Approximate values from a learned model for materials that may not exist (not first-principles results):

Ti6IrCo (Amm2) was studied in ML-DFT (r2SCAN), where its longitudinal wave velocity equals 5.43 km/s.
AuCu2Sn4 (Cmmm) was studied in ML-DFT (r2SCAN), where its longitudinal wave velocity equals 3.48 km/s.
Zr3Ag2Al5 (P2) was studied in ML-DFT (r2SCAN), where its longitudinal wave velocity equals 5.99 km/s.
Within ML-r2SCAN+rVV10, Sc4SnBiSe2 (P2/m) is found to have a longitudinal wave velocity of 4.70 km/s.
Within ML-DFT (r2SCAN), Ba15SrSn8O32 (Cm) is found to have a longitudinal wave velocity of 5.08 km/s.
Nb14Sb2C13 (Fmm2) was studied in ML-DFT (r2SCAN), where its longitudinal wave velocity equals 7.28 km/s.
Sr2MgNb2SnIrO12 (P2_1/c) was studied in ML-DFT (r2SCAN), where its longitudinal wave velocity equals 6.19 km/s.
Ba3Fe2Cu4Ni3Ge3 (Pnma) was studied in ML-DFT (r2SCAN), where its longitudinal wave velocity equals 3.91 km/s.
Within ML-DFT (r2SCAN), Tb2MgNi6Al9 (P6/mmm) is found to have a longitudinal wave velocity of 6.28 km/s.
Y2ZnSi (P2_1/m) was studied in ML-DFT (r2SCAN), where its longitudinal wave velocity equals 5.39 km/s.
LiIrRhGe2 (P4/nmm) was studied in ML-DFT (r2SCAN), where its longitudinal wave velocity equals 4.57 km/s.
MgCl5Al4 (P4/mmm) was studied in ML-DFT (r2SCAN), where its longitudinal wave velocity equals 4.85 km/s.